Machine-learning estimates, not calculations

We ran estimated HSE06 on an empty Zr lattice site as a nearest neighbour of a single Mg atom replacing Zr in monoclinic ZrO2 (P21/c) and found that its binding energy (positive if they attract) (Fermi level at the host's own trapped hole's level) is 0.59 eV.
We ran ML-estimated HSE06 on a nearest-neighbor pair of interstitial N and substitutional Sc on the Ga sublattice in wurtzite GaN (remark: shallow levels aren't counted) and found that its 0/-1 level, VBM-referenced is 2.44 eV.
We ran surrogate r2SCAN on the +2 state of the interstitial W atom in SiC (4H) and found that its hopping barrier for long-range diffusion is 2.57 eV.
We ran estimated HSE06 on the F_O-La_Hf complex in monoclinic HfO2 and found that its equilibrium binding energy at the conduction band's bottom is 0.54 eV.
We ran surrogate HSE06 on the Cu_Ga-Ni_i pair in β-Ga2O3 and found that its binding energy (positive if they attract) (between neutral defects) is 3.81 eV.
When Ta substituting for Al beside substitutional Fe on the Al sublattice in wurtzite AlN is calculated with ML-HSE06, the binding energy with pair and constituents neutral is 2.07 eV.
When Te on As's site next to interstitial K in cubic AlAs is calculated with ML-predicted HSE06, the pair binding energy at total charge +2 is -0.35 eV.
When a Be_Al substitution next to nitrogen at an oxygen site in theta-Al2O3 is calculated with ML-predicted HSE06, the binding energy (positive if they attract) (Be_Al(-1) + N_O(+1) → Be_Al–N_O(0)) is 1.11 eV.
We ran ML-predicted HSE06 on substitutional S on the Si site next to one Ag atom in place of a host Si atom in diamond cubic Si and found that its complex binding energy for total charge +2 is 1.42 eV.
When the nearest-neighbour pair of the Y-on-Zr substitution and Re substituting for Zr in HfZrO4 (Pc) (an ordered alloy) is calculated with ML-HSE06 (remark: shallow levels aren't counted), the transition level above valence band (-3/-4) is 5.26 eV.
When Cu on W's site next to interstitial Cu in 2H-WS2 is calculated with ML-HSE06 (remark: shallow levels aren't counted), the distance of the 0/-1 level below the conduction band is 1.22 eV.
When the first-neighbour pair formed by one H atom in an interstitial position and Sr on the Zn sublattice in zinc-blende ZnTe is calculated with ML-estimated HSE06, the binding energy when E_F lies at the valence band's top is 0.28 eV.
We ran ML-HSE06 on the K_Ti substitutional defect directly beside the Cl-on-O substitution in rutile TiO2 (P42/mnm) (remark: shallow levels aren't counted) and found that its ε(+3/+2) − E_V is 0.58 eV.
We ran ML-HSE06 on P substituting for Ga beside In on the Ga site in zinc-blende GaAs (remark: shallow levels aren't counted) and found that its E(+2/+1) − E_VBM is 0.82 eV.